YSc3O6 [P21/m], Zr on Sc's site / ML-HSE06 hybrid DFT (remark: further charges may be stable) / transition level ε(1+/0) measured from the VBM: 4.23 eV
MgPb2O5 [Cmcm], Tm on Pb's site / ML-HSE06 hybrid DFT (remark: further charges may be stable; 4f levels left out) / transition level ε(1+/0) measured from the VBM: 0.58 eV
As$_4$BeCdSn$_2$ [I-4], substitutional Cu impurity at the Be site (CuBe) / ML-HSE06 hybrid DFT (remark: further charges may be stable) / transition level ε(1+/0) measured from the VBM: 0.02 eV
LaInO$_3$ (lanthanum indium oxide) [Pnma], substitutional Sb impurity at the In site (SbIn) / ML-HSE06 hybrid DFT (remark: further charges may be stable) / transition level ε(1+/0) measured from the VBM: 3.67 eV
InGa2CrSe6 [C2/c], Se vacancy / ML-DD-RSH-CAM (remark: further charges may be stable) / transition level ε(1+/0) measured from the VBM: 1.03 eV
Ge3N4 [Fd-3m], Sn on Ge's site / ML-r2SCAN with HSE06 band edges (remark: further charges may be stable) / transition level ε(1+/0) measured from the VBM: 0.21 eV
SrSnO$_3$ (strontium tin oxide) [I4/mcm], substitutional La impurity at the Sr site (LaSr) / ML-r2SCAN with HSE06 band edges (remark: further charges may be stable) / transition level ε(1+/0) measured from the VBM: 3.47 eV
Dy2OS2 [P21/c], F on S's site / ML-HSE06 hybrid DFT (remark: further charges may be stable; 4f levels left out) / transition level ε(1+/0) measured from the VBM: 3.50 eV